Compound	Symmetry	Functional	Calculated density [g/cc]
Sr₂₃SnNb₄O₃₂	Cm, No. 8	ML-DFT (r2SCAN)	5.00